Properties predicted by machine learning for real and hypothetical materials (not calculations)

1. Hf16Bi4SbAu3C8 (P4/mmm, no. 123): ML-r2SCAN imaginary dielectric function ε2 (interband only) at 0.75 eV 43.3
2. In3Ni3Si2 (R-3m): ML-r2SCAN imaginary dielectric function ε2 (interband only) at 0.75 eV 26.3
3. HfPtGa2 (Cmcm): ML-r2SCAN imaginary dielectric function ε2 (interband only) at 0.75 eV 20.8
4. La2GaAu (R3m): ML-r2SCAN+rVV10 imaginary dielectric function ε2 (interband only) at 0.75 eV 54
5. ZrHf5C6 (C2/m, no. 12): ML-r2SCAN imaginary dielectric function ε2 (interband only) at 0.75 eV 25.2
6. RuSrS3 (P6_3/mmc, no. 194): ML-r2SCAN imaginary dielectric function ε2 (interband only) at 0.75 eV 11.3
7. RhIrMg4B2 (P-6m2, no. 187): ML-r2SCAN imaginary dielectric function ε2 (interband only) at 0.75 eV 19.2
8. Ga4VTi3 (Imm2, no. 44): ML-r2SCAN imaginary dielectric function ε2 (interband only) at 0.75 eV 37.9